Estimated by a model fitted to DFT

ML-estimated r2SCAN+rVV10 gives the rhombohedral InF<sub>3</sub> (0001)/rhombohedral RhF<sub>3</sub> (0001) interface a work of separation of 2.36 J/m².